Surrogate-model predictions

{"formula": "m-ZrO2", "case": "nearest-neighbor pair of Sr on the Zr site and Ag at a Zr site", "xc": "ML-predicted HSE06", "complex binding energy for total charge -1 [eV]": 1.24}
{"formula": "low quartz (SiO2)", "case": "Nb_Si-V_O pair", "xc": "surrogate HSE06", "remark": "shallow levels aren't counted", "+1/0 ionization level above the VBM [eV]": 4.33}
{"formula": "zircon, ZrSiO4", "case": "interstitially diffusing Fe with charge +2", "xc": "surrogate HSE06", "hopping barrier for long-range diffusion [eV]": 0.43}
{"formula": "BeO", "sg": "P63mc", "case": "diffusing Zr interstitials, q = +2, wurtzite", "xc": "ML-estimated HSE06", "rate-limiting migration barrier [eV]": 1.83}
{"formula": "zinc-blende GaP", "case": "interstitial W, q = +1", "xc": "estimated HSE06", "migration enthalpy [eV]": 1.13}
{"formula": "HfZrO4", "sg": "Pc", "case": "substitutional Ti on the Zr sublattice beside a Sr_Zr substitution, an ordered alloy", "xc": "surrogate HSE06", "remark": "shallow levels aren't counted", "transition level for 0/-2 relative to the VBM [eV]": 1.37}
{"formula": "4H-SiC", "case": "vacancy of C next to interstitial K", "xc": "ML-estimated HSE06", "remark": "shallow levels aren't counted", "transition level above valence band (+1/0) [eV]": 1.89}
{"formula": "C", "case": "Mo_C-V_C pair [+1], diamond-cubic", "xc": "estimated HSE06", "long-range migration barrier [eV]": 9.1}
{"formula": "wurtzite ZnO", "sg": "P63mc", "case": "Na_Zn-Se_O complex", "xc": "surrogate HSE06", "binding energy (Fermi level at the valence band's top) [eV]": 3.14}
{"formula": "α-GaN", "case": "Mo on the Ga sublattice next to the Ge-on-Ga substitution", "xc": "ML-estimated HSE06", "binding energy (positive if they attract) (Ge_Ga(+1) + Mo_Ga(+2) → Ge_Ga–Mo_Ga(+3)) [eV]": -0.88}
{"formula": "zinc-blende GaAs", "case": "complex of Li occupying one Ga site and one Te atom in place of a host As atom at nearest-neighbour separation", "xc": "estimated HSE06", "remark": "shallow levels aren't counted", "transition level above valence band (0/-1) [eV]": 0.07}
{"formula": "alpha-Ge", "case": "As on Ge's site next to interstitial Li", "xc": "surrogate HSE06", "E_B (neutral) [eV]": 0.05}
{"formula": "2H-MoS2", "case": "interstitial Cr immediately neighbouring H at an interstitial site", "xc": "ML-predicted HSE06", "equilibrium binding energy at mid-gap [eV]": 1.24}
{"formula": "zinc-blende BAs", "case": "Re on B's site next to Sn on B's site", "xc": "surrogate HSE06", "remark": "shallow levels aren't counted", "transition level above valence band (+1/0) [eV]": 1.81}
{"formula": "θ-Al2O3", "case": "vacancy of O next to interstitial Na", "xc": "ML-predicted HSE06", "complex binding energy with E_F at mid-gap [eV]": 0.5}
{"formula": "monoclinic HfO2", "case": "C-on-Hf substitution next to a single F atom replacing O", "xc": "estimated HSE06", "binding energy (positive if they attract) (C_Hf(+1) + F_O(+1) → C_Hf–F_O(+2)) [eV]": 0.55}
{"formula": "bixbyite indium sesquioxide", "case": "defect pair of a vanadium interstitial and substitutional Ta on the In site", "xc": "ML-predicted HSE06", "remark": "shallow levels aren't counted", "transition level above valence band (+4/+3) [eV]": 1.68}
{"formula": "SrTiO3", "sg": "I4/mcm", "case": "migration of interstitial tungsten, tetragonal, charge +4", "xc": "surrogate r2SCAN", "migration energy [eV]": 2.95}
{"formula": "Ag", "case": "Ca on Ag moving with a neighbouring V_Ag, fcc", "xc": "ML-predicted r2SCAN", "migration energy [eV]": 0.75}
{"formula": "diamond cubic Si", "sg": "Fd-3m", "case": "Te on Si's site next to interstitial K", "xc": "ML-predicted HSE06", "binding energy evaluated at the conduction band's bottom [eV]": 0.41}
{"formula": "wurtzite AlN", "sg": "P63mc", "case": "1NN complex of the Nb_Al substitutional defect with Ge on the Al sublattice", "xc": "surrogate HSE06", "energy gain upon Ge_Al(-1) + Nb_Al(0) → Ge_Al–Nb_Al(-1) [eV]": 1.03}
{"formula": "YF3", "case": "Ga interstitial in charge state +3, orthorhombic", "xc": "ML-estimated r2SCAN", "migration energy [eV]": 1.59}
{"formula": "CuAu-I ordered InGaAs2", "sg": "P-4m2", "case": "aluminum atom occupying a gallium site next to magnesium on the indium site, an ordered alloy", "xc": "estimated HSE06", "binding energy of the neutral pair [eV]": -0.05}
{"formula": "zinc-blende ZnS", "sg": "F-43m", "case": "complex of Ge replacing a Zn atom and Sc substituting for Zn", "xc": "estimated HSE06", "binding energy (positive if they attract) (Fermi level at the conduction band's bottom) [eV]": 0.36}
{"formula": "β-Ga2O3", "case": "1NN complex of N occupying one O site with Cl at an interstitial site", "xc": "ML-HSE06", "pair binding energy for a Fermi level at the conduction band's bottom [eV]": -0.07}
{"formula": "beta-Si3N4", "case": "Ge on Si's site next to Sn on Si's site", "xc": "ML-HSE06", "defect-pair binding energy for Ge_Si(0) + Sn_Si(0) → Ge_Si–Sn_Si(0) [eV]": -0.09}
{"formula": "zinc-blende GaSb", "case": "Si on the Ga site paired with a Ga vacancy in charge state 0", "xc": "estimated r2SCAN", "migration barrier [eV]": 1.66}
{"formula": "hexagonal La2O3", "sg": "P-3m1", "case": "carbon on the oxygen site paired with yttrium substituting for lanthanum", "xc": "ML-predicted HSE06", "remark": "shallow levels aren't counted", "position of the +6/+4 level above the VBM [eV]": 2.51}
{"formula": "Y2O3", "sg": "Ia-3", "case": "Au_i in charge state +3, bixbyite", "xc": "ML-estimated HSE06", "activation energy for migration [eV]": 1.5}
{"formula": "α-SnO", "sg": "P4/nmm", "case": "nearest-neighbor pair of a Cr atom at an interstitial site and a Hf_Sn substitution", "xc": "ML-HSE06", "binding energy when E_F lies at the conduction band's bottom [eV]": 0.22}
{"formula": "crystalline InGaZnO4, with Ga and Zn ordered in rows", "case": "Nb on In's site next to Zr on Ga's site", "xc": "estimated HSE06", "binding energy (Fermi level at the valence band's top) [eV]": -0.34}
{"formula": "SnO2", "case": "Si(i) [+2], rutile", "xc": "surrogate HSE06", "migration enthalpy [eV]": 1.14}